| crystal | method | remark | result |
|---|---|---|---|
| melt-quenched amorphous Ta2O5/TiO2-doped TeO2 (11.7 mol% Ta2O5 and 6.7 mol% TiO2) | ML-r²SCAN with HSE06's shift | a learned potential made the glass; this method failed a lab check | estimated Tauc gap 3.65 eV |
| CaxPb1−xZrO3 (x = 0.5)–BaxPb1−xHfO3 (x = 0.5) heterointerface on SrTiO3(001) | an ML model of a dielectric-dependent hybrid + spin-orbit coupling | this method failed a lab check | CBO (Ba0.5Pb0.5HfO3 − Ca0.5Pb0.5ZrO3) -1.08 eV |